ML estimates for possibly hypothetical materials

Q: What does ML-r2SCAN meta-GGA give for Al2GaPd4Mg (R-3m)?
A: The shear modulus is 50 GPa.

Q: What does ML-DFT (PBEsol) give for La5Pt2N2 (Ima2)?
A: The incompressibility is 79 GPa.

Q: What does ML-r2SCAN meta-GGA give for Mg2Mn3AlS8 (C2/m)?
A: The predicted band-gap energy is 0.00 eV.

Q: What does ML-r2SCAN meta-GGA give for amorphous zirconium-tantalum-selenium (27 at.% Zr, 14 at.% Ta and 59 at.% Se) (remark: a learned potential made the glass)?
A: The ε(0) is 20.7.

Task: estimate the ML-r2SCAN meta-GGA result for a Hf5Si3/Si (110) stack, with segregated Pt.
Answer: areal energy density of the interface 0.33 J m⁻²

Q: What does ML-HSE06 with spin–orbit coupling give for a Zn0.125Cd0.875S0.5625Te0.4375/In0.375Ga0.625As0.3125Sb0.6875 heterostructure on GaAs(001) (remark: this method failed a lab check)?
A: The valence band offset ΔE_v (positive if lower in In0.375Ga0.625As0.3125Sb0.6875) is -1.15 eV.

Task: estimate the ML-r2SCAN meta-GGA result for the (110) surface of GeFe3Sn2 (Cmmm).
Answer: E_vac − E_F 4.48 eV

Q: What does ML-r2SCAN meta-GGA give for Ba4CaTiNb2O12 (Cm)?
A: The CBM effective mass is 1.08 m_e.

Q: What does ML-r2SCAN meta-GGA give for amorphous germanium-tellurium-sulfur (40 at.% Ge, 11 at.% Te and 49 at.% S) (remark: a learned potential made the glass)?
A: The ε(0) is 11.9.

Q: What does ML-r2SCAN+U give for TiFeBa2O6 (P3m1)?
A: The Drude plasma energy ħΩ_p is 1.16 eV.

Task: estimate the ML-r2SCAN meta-GGA result for Co9TiZr2 (P4/mmm).
Answer: E_form -0.09 eV per atom

Q: What does ML-r2SCAN meta-GGA give for MnAg2GeS4 (001) (I-42m)?
A: The surface energy σ is 0.38 J m⁻².

Q: What does ML-r2SCAN+rVV10 with HSE06 band edges give for Cmc21 Si2N2O(110) on Cmc21 K2S3(010)?
A: The valence band offset ΔE_v (positive if lower in K2S3) is -1.40 eV.

Q: What does ML-r2SCAN meta-GGA give for an isolated Ti impurity in Pd (palladium) (Pm-3n)?
A: The ΔH_sol (elemental solute reference) is -3.25 eV.

Q: What does ML-r2SCAN meta-GGA give for CsKY2C4O12 (Ibam)?
A: The high-frequency dielectric constant is 2.66.

Q: What does ML-r2SCAN meta-GGA give for CaAl2TiO6 (Ibam) (remark: without LO-TO splitting)?
A: The highest Γ-point phonon frequency is 918 1/cm.

Task: estimate the ML-r2SCAN+rVV10 result for Hg5Cd2Zn2Al2S12 (I-42m) (remark: without LO-TO splitting).
Answer: highest Γ-point phonon frequency 437 1/cm

Task: estimate the ML-r2SCAN+U result for Sr2Li5V3O10 (Pm).
Answer: E_form -2.59 eV per atom

Task: estimate the ML model of a dielectric-dependent hybrid with spin–orbit coupling result for a β-AlInxGa1−xO3 (x = 0.25)/β-(InxGa1−x)2O3 (x = 0.125) heterostructure on β-Al1.25Ga0.75O3(001) (remark: this method failed a lab check).
Answer: conduction band offset ΔE_c (positive if lower in β-AlIn0.25Ga0.75O3) -0.76 eV

Task: estimate the ML-r2SCAN+rVV10 with HSE06 band edges result for BiNbO4 (110) (Pnna) covered by GaP (110) (F-43m).
Answer: valence band offset ΔE_v (positive if lower in BiNbO4) 2.53 eV

Q: What does an ML model of a dielectric-dependent hybrid with spin–orbit coupling give for a KSbO3/LaAlO3 heterostructure on Ba0.5Pb0.5GeO3(001) (remark: this method failed a lab check)?
A: The valence band offset ΔE_v (positive if lower in LaAlO3) is -0.60 eV.

Q: What does ML-r2SCAN+rVV10 give for LiK10BTe2Se6 (P6_3) (remark: without LO-TO splitting)?
A: The highest Γ-point phonon frequency is 591 1/cm.

Task: estimate the ML-HSE06 with spin–orbit coupling result for an AlAs1−xSbx (x = 0.25)/InxAl1−xAs (x = 0.5) heterostructure on InP(001) (remark: this method failed a lab check).
Answer: valence band offset ΔE_v (positive if lower in In0.5Al0.5As) 0.12 eV

Task: estimate the ML-HSE06 with spin-orbit coupling where it matters, over all directions result for BaFeAl3O7 (C2) (carriers: electrons).
Answer: CBM effective mass 29 m_e